hexagonal MgPdAl (P-62m), neutral vacant palladium site, Pd-rich by ML-r²SCAN → formation energy 2.12 eV